These calculated values have been blurred a little, so none is exact.

For germanium hopping between interstitial positions in HfZrO4 (Pc, ordered ferroelectric, q=0), we find the approximate hybrid DFT (HSE06) E_mig along [0 0 1] to be 1.19 eV.
Entry for silver-vacancy-assisted migration of silver-site indium in Ag (Fm-3m, fcc): approximate DFT (r2SCAN) energy of vacancy formation = about 1.40 eV.
For reference, the approximate DFT (r2SCAN) metastable transition level ε(0/+) measured from the VBM for the fluorine–fluorine complex (F_O–F_O) in alpha-quartz SiO2 (P3221) is about 0.8 eV.
Going by approximate r²SCAN+rVV10 with HSE06 band edges, the conduction band lineup (CuNbO3 measured from ZrGeO4) for a C2/m CuNbO3(110)/I41/a ZrGeO4(112) junction should be -1.3 eV.
The valence band lineup (MoS2 measured from Mo0.75W0.25Te2) obtained with approximate r²SCAN+rVV10 with HSE06 band edges for MoxW1−xTe2 (x = 0.75)/MoS2 bilayer (remark: this method failed a lab check: barrier for holes) is about -1.09 eV.
Density functional theory with approximate DFT (r2SCAN) puts the segregation energy per defect for a Σ3(111) grain boundary in W with its roomy atom taken out and its tight atom taken out at about -3.3 eV.
If you need the diffusion activation energy for Co migration by the vacancy mechanism in Pt (Fm-3m, fcc, on Pt's site, paired with a vacancy of Pt) (remark: In r2SCAN the guest polarises the host, so that the supercell has 24 Bohr magnetons at the lowest form, and 20 at the saddle; The program warned of saddle_point at the lowest form or on the highest hop, so an electronic state may not be the lowest), approximate DFT (r2SCAN) gives 2.01 eV.
As for the GaAs/In0.5Al0.4375Ga0.0625P heterojunction, pseudomorphic on GaAs(001), the conduction band lineup (In0.5Al0.4375Ga0.0625P measured from GaAs) with approximate HSE06 + SOC comes out at 0.11 eV.
Estimated valence band lineup (ZrNCl measured from ZrNI) for ZrNI on ZrNCl (remark: this method failed a lab check: barrier for holes) (approximate r²SCAN+rVV10 with HSE06 band edges): -2.38 eV.
Turning to hafnium hopping between interstitial positions in InGaZnO4 (P2/m, ordered crystalline, q=+4) (remark: In r2SCAN a form with the displaced host atom further from the guest, or the host further rearranged, lies up to 0.9 eV below the lowest compact form), the approximate DFT (r2SCAN) upper limit on E_mig for 3D diffusion amounts to 2.26 eV.
As for Cu on Zn's site next to interstitial Zn in wurtzite ZnO (P63mc) (remark: Cu_Zn–Zn_i(+2) has rearranged away from the named sites), the transition level ε(+/2+) measured from the VBM with approximate DFT (r2SCAN) comes out at about -0.67 eV.
Result for I41/amd In2S3(001) on a Fm-3m MgS(100) substrate, approximate r²SCAN+rVV10 level, ideal work of separation (W_sep): about 0.78 J m⁻².
The association energy (isolated defects minus complex) for La_Hf^• + Sc_Hf^• → (La_Hf-Sc_Hf)^•• that approximate DFT (r2SCAN) assigns to the lanthanum–scandium complex (La_Hf–Sc_Hf) in HfO2 (Pca21) (remark: the host may rearrange around La_Hf–Sc_Hf(+2); the host may rearrange around La_Hf(+1); the host may rearrange around Sc_Hf(+1)) is about 0.41 eV.
We report the approximate DFT (r2SCAN) lowest energy found relative to the nearest-neighbour configuration for defects 4.44 Å apart in charge state -2 for the nitrogen–nitrogen complex (N_S–N_S) in tungstenite (WS2) (P63/mmc) (remark: N_S–N_S(-2) has its parts in two layers) as about 0.31 eV.
Turning to the boron–scandium complex (B_C–Sc_Si) in 4H-SiC (remark: B_C–Sc_Si can rearrange into a lower defect), the approximate hybrid DFT (HSE06) association energy (isolated defects minus complex) for B_C^× + Sc_Si^× → (B_C-Sc_Si)^× amounts to about 1.58 eV.
For nickel hopping between interstitial positions in SrTiO3 (I4/mcm, tetragonal, q=+2) (remark: At the highest saddle the closed shell isn't the lowest electronic state; If the spin changes on the way, to 2 unpaired electrons, the barrier in r2SCAN could be as low as 1.77 eV; If the spin changes on the way, to 2 unpaired electrons, the barrier in HSE06 could be as low as 1.78 eV), the migration barrier for 3D percolation at the approximate DFT (r2SCAN) level of theory is 2.6 eV.
The approximate hybrid DFT (HSE06) data give the migration barrier for 3D percolation for Cl migration by the interstitial mechanism in SiC (F-43m, 3C, charge -1) (remark: At the lowest form or the saddle a carrier is only weakly bound, and spreads over much of the supercell) as about 1.87 eV.
For a system consisting of a R-3m SrCN2(01-12)/C2/c Ba2ZnO3(001) junction, the approximate r²SCAN+rVV10 with HSE06 band edges conduction band lineup (SrCN2 measured from Ba2ZnO3) is about 0.65 eV.
